# Surrogate-model predictions for possibly hypothetical materials (not first-principles results)

| Compound | Symmetry | Case | Theory | Remark | Result |
|---|---|---|---|---|---|
| Mg5Ca6Sr | Cmmm | - | ML-DFT-r2SCAN | - | estimated energy band gap 0.00 eV |
| melt-quenched amorphous Si-Nb-Ca-O-N (cation ratio Si:Nb:Ca = 64:31:5, N/(N+O) = 0.59) | - | - | ML-r²SCAN with HSE06's shift | a learned potential made the glass; this method failed a lab check | estimated optical band gap (Tauc) 3.28 eV |
| matlockite-type PbBrF(001)/hexagonal AgCoO2(10-10) heterojunction | - | - | ML-r²SCAN+rVV10 with HSE06 band edges | - | valence-band edge of PbBrF above that of AgCoO2 -1.23 eV |
| Na3B7O12(001) surface | P-1 | - | ML-DFT-r2SCAN | - | E_vac − E_VBM 6.34 eV |
| Hg2BeTe3 | Cmc21 | N on Te's site | ML-DFT-HSE06 | further charges may be stable | transition level ε(-1/0) measured from the VBM 0.00 eV |
| Ge2AsP3H36C12Cl8 | P21/c | - | ML-DFT-HSE06 | - | estimated energy band gap 4.25 eV |
| MgAs2N2 | R-3m | - | ML-DFT-r2SCAN | - | optical dielectric constant 7.62 |
| SiNbVO6 | P21 | - | ML-DFT-r2SCAN | without LO-TO splitting | highest Γ-point phonon frequency 958 cm-1 |
| face-centered cubic Au(110) on tetragonal TlInSe2(110) | - | - | ML-r²SCAN+rVV10 with HSE06 band edges | this method failed a lab check | n-type Schottky barrier height 0.27 eV |
| BiAl2Te3As3 | P-3m1 | - | ML-r²SCAN and r²SCAN+rVV10 | - | optical dielectric constant 13.3 |
| tetragonal SmSF(001)/t-HfO2(100) heterojunction | - | - | ML-r²SCAN+rVV10 with HSE06 band edges | 4f levels left out | valence-band edge of SmSF above that of HfO2 0.74 eV |
| melt-quenched amorphous Si0.146N0.854:H (18 at.% H, 2.062 g/cm3) | - | - | ML-r²SCAN+rVV10 | a learned potential made the glass | tensile modulus 96 GPa |